These notes report only estimates from a machine-learned model of what the named methods would give, not calculations or measurements. Some random noise has been added.

For a system consisting of Te on a host lattice site at the interface between Zn and Si(111) (remark: an idealized interface), the ML-predicted r2SCAN meta-GGA bulk-to-interface transfer energy (dopant energy at the best interface site minus that in the semiconductor) is -2.3 eV.
Going by ML-predicted HSE06 hybrid DFT, the binding energy (neutral defects, > 0 is attractive) for Na on Si's site next to interstitial Pd in 4H-SiC (P63mc) should be 5.3 eV.
In ML-predicted HSE06 hybrid DFT, the interstitial-to-cluster binding energy associated with an interstitial Cu atom bound to a vacancy with three Zn on neighbouring lattice sites in diamond-cubic Ge (#227) (remark: all defects neutral) is about 2.1 eV.
With ML-predicted r2SCAN meta-GGA, the best-site segregation energy (interface minus semiconductor interior) for interstitial Au at the boundary between Si(100) and a film of a-Si0.9Ge0.1O2 (remark: an idealized interface; a learned potential made the glass) is -1.1 eV.
In the case of the molybdenum-hydrogen pair (Mo_Ge–H_Ge) in diamond-cubic germanium (Fd-3m, No. 227), the pair binding energy (energy released on pairing) for neutral pair from neutral constituents from ML-predicted HSE06 hybrid DFT is 1.6 eV.
For Sn(100) in contact with rock salt-structured TaC(001) across an interface containing a sheet density of 9.2e14 F atoms per cm² (remark: not checked against measurements), the ML-predicted r2SCAN meta-GGA interfacial work of separation (both surfaces relaxed, impurity retained by the one that binds it more strongly) is 0.5 J/m².
Applied to a phosphorus substitutional neighboring a hafnium substitutional (P_{Ge}–Hf_{Ge}) in germanium, ML-predicted HSE06 hybrid DFT gives the complex binding energy (energy released on pairing) for neutral pair from neutral constituents as about 1.36 eV.
The table lists the ML-predicted HSE06 hybrid DFT incremental binding energy (separate cluster and interstitial minus the combined complex, all neutral) for a vacant site bordered by three N in substitutional positions in diamond-cubic Ge (Fd-3m) with a single Pt interstitial attached as 1.4 eV.
